Estimated by a model fitted to DFT

crystal & symmetry & case & functional & result \\
\hline
2H-WS2 & - & S–Ge defect pair (S_W–Ge_W) & surrogate HSE06 hybrid DFT & binding energy (positive if they attract) (between neutral defects) 0.14 eV \\
ZrSiO4 & I41/amd & K on Si's site next to N on O's site & ML-HSE06 hybrid DFT & binding energy (positive if they attract) (between neutral defects) 2.92 eV \\
Si & - & Co–Pd defect pair (Co_i–Pd_Si) & ML-predicted HSE06 hybrid DFT & binding energy (positive if they attract) (Fermi level at the conduction band's bottom) 1.17 eV \\
BN & F-43m & Nb on B's site next to Si on B's site & ML-HSE06 hybrid DFT & binding energy (positive if they attract) (between neutral defects) 1.65 eV \\